Estimated by a model fitted to DFT

At the ML-r2SCAN level, interstitial Zn with charge 0 in SiC (F-43m) (3C) shows a migration barrier of 1.55 eV.
According to surrogate HSE06, a single Ni interstitial paired with Cu on the Zn sublattice at nearest-neighbour distance in wurtzite ZnO (remark: shallow levels aren't counted) has a position of the +1/0 level above the VBM of 1.82 eV.
According to ML-r2SCAN, the +2 state of W_i in bixbyite In2O3 has a kinetic barrier to long-range diffusion of 1.78 eV.
According to surrogate HSE06, P substituting for Al in the first coordination shell of the Mn_Al substitutional defect in wurtzite AlN has an equilibrium binding energy at the conduction band's bottom of -0.32 eV.
According to ML-predicted HSE06, interstitial K immediately neighbouring Na occupying one Cu site in Cu2O (Pn-3m) has a binding energy (positive if they attract) (Na_Cu(0) + K_i(+1) → Na_Cu–K_i(+1)) of 0.12 eV.
According to estimated HSE06, one Ta atom in place of a host Hf atom as a nearest neighbour of a single Nb atom replacing Hf in monoclinic HfO2 has a binding energy (positive if they attract) (Nb_Hf(-1) + Ta_Hf(0) → Nb_Hf–Ta_Hf(-1)) of 0.14 eV.
According to ML-HSE06, Br substituting for N next to Li in place of one B atom in h-BN (P63/mmc) has a complex binding energy, Br_N(+2) + Li_B(-1) → Br_N–Li_B(+1) of 4.29 eV.
According to surrogate HSE06, a complex of one F atom in place of a host O atom and the P_O substitutional defect at nearest-neighbour separation in rutile SnO2 (P42/mnm) (remark: shallow levels aren't counted) has a +2/+1 charge-state transition energy above the VBM of 1.58 eV.
According to surrogate HSE06, the nearest-neighbour pair of Hf occupying one Si site and a single Li interstitial in beta-Si3N4 (P63/m) (remark: shallow levels aren't counted) has a transition level above valence band (0/-1) of 4.17 eV.
According to ML-predicted HSE06, the nearest-neighbour pair of the Cr_i defect and one O atom in an interstitial position in α-Al2O3 (remark: shallow levels aren't counted) has a +4/+3 charge-state transition energy above the VBM of 0 eV.
At the estimated HSE06 level, substitutional P on the W site immediately neighbouring Te occupying one Se site in 2H-WSe2 (P63/mmc) shows a pair binding energy (P_W(+1) + Te_Se(0) → P_W–Te_Se(+1)) of 0.05 eV.
According to ML-HSE06, a nearest-neighbor pair of an extra, interstitial potassium atom and a carbon atom occupying a lanthanum site in hexagonal La2O3 has a binding energy (positive if they attract) (C_La(+2) + K_i(+1) → C_La–K_i(+3)) of 0.55 eV.
According to ML-r2SCAN, interstitial In in charge state +3 in Si2N2O (orthorhombic) has a migration barrier of 1.01 eV.
According to ML-predicted HSE06, N on O's site next to a vacancy of Si in alpha-quartz SiO2 (P3221) has a binding energy (positive if they attract) (N_O(-1) + v_Si(-2) → N_O–v_Si(-3)) of 1.03 eV.
At the surrogate HSE06 level, interstitial H next to a N_i interstitial in cubic diamond (C) (remark: shallow levels aren't counted) shows a 0/-1 level relative to the VBM of 4.67 eV.
At the estimated HSE06 level, a complex of Ag replacing a Si atom and Ag replacing a Si atom in silicon (remark: shallow levels aren't counted) shows a 0/-1 ionization level above the VBM of 0.68 eV.
According to ML-estimated HSE06, one Li atom in an interstitial position immediately neighbouring Nb on the Ga sublattice in β-Ga2O3 (remark: shallow levels aren't counted) has a +3/+2 thermodynamic level (from VBM) of 2.46 eV.
At the ML-predicted HSE06 level, lanthanum substituting for strontium paired with a manganese atom at an interstitial site in tetragonal SrTiO3 (remark: shallow levels aren't counted) shows a E(+5/+4) − E_VBM of 1.03 eV.
According to ML-predicted HSE06, a complex of Ba substituting for Ga and Cd in place of one Ga atom in wurtzite GaN has a binding energy (positive if they attract) (Fermi level at mid-gap) of -0.32 eV.
At the estimated HSE06 level, the 1NN complex of Cu on the Si sublattice with Ge on the Si sublattice in HfSiO4 (I41/amd) shows a binding energy of the complex formed via Cu_Si(-2) + Ge_Si(0) → Cu_Si–Ge_Si(-2) of 0.05 eV.
According to ML-estimated r2SCAN, Si_O with a neighbouring V_O [-2] in Y2O3 (Ia-3) (bixbyite) has a diffusion barrier of 3.07 eV.
At the estimated HSE06 level, the Si_Hf-Co_i pair in HfZrO4 (Pc) (an ordered alloy) (remark: shallow levels aren't counted) shows a +1/0 charge-state transition energy above the VBM of 4.13 eV.
At the ML-estimated HSE06 level, the nearest-neighbour pair of a single S atom replacing Te and Zr substituting for Zn in zinc-blende ZnTe shows a E_B (neutral) of 0.39 eV.
At the estimated HSE06 level, a nearest-neighbor pair of a H_i interstitial and a chromium atom at an interstitial site in α-quartz GeO2 shows a binding energy for Cr_i(+1) + H_i(+1) → Cr_i–H_i(+2) of -0.48 eV.
At the ML-predicted HSE06 level, a complex of Al at a Mo site and a Se_S substitution in 2H-MoS2 (P63/mmc) (remark: shallow levels aren't counted) shows a -1/-2 thermodynamic level (from VBM) of 0.56 eV.
According to ML-HSE, a vanadium interstitial adjacent to boron at a substitutional site in diamond-cubic Ge (Fd-3m, No. 227) (remark: shallow levels aren't counted) has a transition level ε(1+/0) measured down from the CBM of 0.25 eV.
According to estimated r2SCAN, Re_N + V_N complex in TiN (rock-salt) has a migration barrier of 3.71 eV.
According to ML-predicted r2SCAN, the interstitial As atom carrying total charge +5 in Sc2O3 (Ia-3) (bixbyite) has a migration barrier of 2.22 eV.
At the estimated HSE06 level, N on the O sublattice directly beside Ta on the Zr sublattice in ZrSiO4 (I41/amd) (remark: shallow levels aren't counted) shows an energy of the -1/-2 transition above the valence band top of 6.21 eV.
According to ML-predicted HSE06, Zn on Be's site next to interstitial K in wurtzite BeO has a binding energy of the pair in charge state +2 of -0.56 eV.